Neural-network predictions.

[ML-r2SCAN] Sr2Ti2Sb2OF2 (I4/mmm), neutral O monovacancy (V_O), O-rich: Δμ_tot = 0.03 μB
[ML-r2SCAN] Zr3Hf4Sb2 (P-62m), neutral Hf monovacancy (V_Hf), Hf-rich: Δμ_tot = 0.01 μB
[ML-r2SCAN] Sr2Ru7O18 (P-1), neutral Sr vacancy, Sr-rich: Δμ_tot = 0.18 μB
[ML-r2SCAN] Y6OIn (R32), neutral Y monovacancy (V_Y), Y-rich: Δμ_tot = 0.28 μB
[ML-r2SCAN] LaRe9Si4 (I4/mcm), neutral Re monovacancy (V_Re), Re-rich: Δμ_tot = 0.00 μB
[ML-r2SCAN] Th7Os3 (P63mc), neutral Th monovacancy (V_Th), Th-rich: Δμ_tot = -0.01 μB
[ML-r2SCAN] Sc3Ga (P63/mmc), neutral Ga monovacancy (V_Ga), Ga-rich: Δμ_tot = 0.24 μB
[ML-r2SCAN] Ba5CaO6 (C2/m), neutral Ca monovacancy (V_Ca), Ca-rich: Δμ_tot = 0.99 μB